Estimates, from a fitted model

Columns: ML-estimated bandgap [electron volts]; ML-estimated thermal conductivity κ [W m⁻¹ K⁻¹]; ML-estimated melting point T_m [K]
erbium copper selenide ErCuSe₂, 1.87, 1.40, 1472
Y₂Se₁.₅S₁.₅, 2.52, 2.88, 1852
copper chromium scandium selenide CuCr₀.₆₅Sc₀.₃₅Se₂, 0.63, 0.97, 1318
BaI₁₂Sn₃Tl₄, 1.84, 0.250, 674
RuSe0.156S1.794, 1.31, 13.1, 1796
TlSbS₆P₂, 2.30, 0.81, 782
molybdenum tungsten telluride Mo₀.₉₅W₀.₀₅Te₂, 0.88, 15.4, 1422
Sr₃MoCl₂O₅, 3.85, 1.54, 1490
ZnP₀.₉₅As₀.₀₅S₃, 3.23, 2.00, 977
Rb2CdSe2(F2O)2, 4.05, 0.72, 764
barium magnesium selenide BaMg₂Se₃, 3.28, 1.49, 1629
gallium copper sulfide Ga₁.₈Cu₀.₂S₂.₆₅, 2.56, 2.79, 1350
RbB₅PbO₉, 3.13, 2.40, 1053
Ba₂Y₂Ag₄Ge₂Se₁₁, 1.75, 0.437, 1261
barium molybdenum tungsten oxide BaMo₀.₉₂W₀.₀₈O₄, 4.33, 3.23, 1751
lead cadmium iodide Pb₀.₉₅Cd₀.₀₅I₂, 2.47, 0.487, 669